Estimates, from a fitted model

Each compound, then its ML-estimated thermal conductivity [W m⁻¹ K⁻¹]
Nd0.01Y0.99VO4 (I41/amd): 10
AlSnTe₃: 0.67
Ca₀.₈₇Sr₀.₁₃F₂: 4.7
cubic FeTlF₃ (Pm3̄m, cubic): 1.9
Yb₀.₀₁₉₄MgSiBi₀.₀₀₀₆N₂O₀.₀₃: 18
LiTlTe: 0.63
Pb₀.₉₆Sn₀.₀₄S: 1.7
La3Al5O12: 6.8
Ti₂CuO₅: 3.8
LaFe₄Ag₁₂: 17
TiBa₂As₁₂: 1.0
CrMnAs: 4.6
BiRhLa: 3.3
F0.15Cl2.85P: 1.0
BaSi₃: 9
PdAs3: 11